Estimates, from a fitted model

Columns: ML-estimated direct band gap [eV]; ML-estimated Debye temperature [K]; ML-estimated shear modulus [GPa]; ML-estimated electronic permittivity
LaMoN3 [R3c, rhombohedral] 1.90, 417, 70, 12.0
InMnO2 2.05, 366, 49.0, 5.4
ordered Sr1.25Ca0.75Ge 0.95, 255, 21.2, 12.6
GeS0.76Se0.24 1.48, 255, 21.9, 11.8
Ba0.2Sr0.8HfN2 1.83, 418, 101, 7.5
Cs0.9Rb0.1BaSiS4 3.96, 193, 11.8, 4.04
Cu2GaSbTe4 0.74, 203, 19.5, 13.4
CsTe5V 0.77, 125, 7.6, 9.4
Bi2Te1.74Se1.26 0.21, 169, 19.2, 27.8
Rb2SeBr6 2.54, 138, 7.7, 4.71
K2Se3Si 3.09, 171, 8.0, 3.85
Se4SiSr2 3.18, 214, 17.6, 5.2
Ca0.63Sr0.37TiO3 3.94, 594, 106, 5.3
SnGe0.57Si0.43 0.74, 286, 34.8, 17.3
Ga6Te7 1.25, 184, 15.5, 9.1
Ba2Ca2SSb2 1.22, 218, 23.3, 8.1
EuO4Sb 2.71, 407, 66, 4.10
CaZn1.8Mg0.2As2 1.39, 318, 39.1, 10.5
TaNO0.94S0.06 2.60, 465, 121, 7.4
Ca2O4Pd 2.43, 456, 61, 5.1
AsOP 3.03, 260, 15.3, 5.7
Sn5Se8 0.82, 175, 15.4, 11.4
CdFH 4.51, 239, 15.6, 3.49
Bi2O16Se4Ta 4.21, 261, 23.9, 4.07